Surrogate-model predictions

CuAl2(211)/PdCoO2(0001) junction by estimated r2SCAN+rVV10 => work of separation (WoS) 5.23 J/m²
ThN(100)/PdSi(011) junction by estimated r2SCAN+rVV10 => work of separation (WoS) 2.5 J/m²